compound & symmetry & functional & result \\
\hline
RuOsTe$_4$ & P2$_1$2$_1$2$_1$, #19 & ML-r²SCAN+rVV10 & pressure coefficient of the band gap dE_g/dP -1 meV/GPa \\
KZrF$_5$ & P2$_1$/c, #14 & ML-r²SCAN shifted to the HSE06 gap & η$_{max}$ of an ideal 0.5 μm thick solar cell (direct transitions only) 0 % \\
Ta3IrGa3Ge2 & P-62m & ML-r2SCAN meta-GGA & elastic modulus c$_{33}$ 242 GPa \\
GaZrO$_4$ & Cmcm, #63 & ML-r²SCAN+rVV10 & predicted smallest valence-to-conduction band separation at the same k-point 0.9 eV \\
Ta$_9$Ti$_3$CrW$_3$C$_6$ & P-62m, #189 & ML-r2SCAN meta-GGA & energy change from FM to the most stable non-FM ordering -5 meV per magnetic atom \\
CsHg(NO$_3$)$_2$ & C2/c, #15 & ML-r2SCAN meta-GGA & predicted SOC-corrected minimum direct gap 1.4 eV \\
Y3Pt4Si4 & Immm & ML-r2SCAN meta-GGA & largest phonon DOS gap 75 cm^-1 \\
Sc$_4$RhAgAu$_2$ & R-3m, #166 & ML-r2SCAN meta-GGA & Im ε$_{inter}$ at ħω = 1.25 eV 8 \\
Ag$_{15}$As$_3$Se$_{22}$S$_2$ & Pca2$_1$, #29 & ML-r2SCAN meta-GGA & frequency of the strongest IR mode 275 cm^-1 \\
V$_2$Rh$_5$Si & Pbam, #55 & ML-r2SCAN meta-GGA & opaque-surface solar absorptance α$_{sol}$ 38 % \\
Ca$_6$RhZn$_2$ & P2$_1$/c, #14 & ML-r2SCAN meta-GGA & cohesive energy per atom 2.5 eV atom⁻¹ \\
SrHfSnS$_4$ & Pnma, #62 & ML-r²SCAN+rVV10 & phonon contribution to the Helmholtz free energy (T = 1000 K) -402 meV/atom \\